Estimates from a network trained on simulations for materials that may not exist.

## InAgF$_{5}$ (space group C2/c)
ML-r2SCAN results
G: 20.9 GPa

## CoZr$_{3}$ (space group Cmcm)
ML-PBEsol results
G: 34.5 GPa

## Ga$_{6}$Fe$_{5}$Sr$_{5}$ (space group Amm2)
ML-r2SCAN results
G: 27.2 GPa

## CoCu$_{4}$La$_{16}$Ba$_{7}$S$_{4}$O$_{40}$ (space group P1)
ML-r2SCAN+U results
G: 42.3 GPa

## OsV$_{3}$N (space group Pm$\bar{3}$m)
ML-r2SCAN results
G: 152 GPa

## Ca2NbNi3Si4 (space group P-4m2)
ML-r2SCAN results
G: 58 GPa

## Hf$_{2}$PbBaGe$_{3}$O$_{12}$ (space group P2$_{1}$2$_{1}$2$_{1}$)
ML-r2SCAN results
G: 46.4 GPa

## Ti$_{4}$La$_{9}$Sr$_{3}$ (space group R3m)
ML-LDA results
G: 14.4 GPa

## Hf3Zr2Cd5O15 (space group R3c)
ML-r2SCAN results
G: 72 GPa

## AgSn2Se3 (space group Immm)
ML-r2SCAN results
G: 23.4 GPa

## Ti$_{4}$MgSr$_{3}$O$_{12}$ (space group P4mm)
ML-r2SCAN results
G: 101 GPa

## MgIr$_{2}$Zr$_{2}$ (space group Immm)
ML-r2SCAN results
G: 43.2 GPa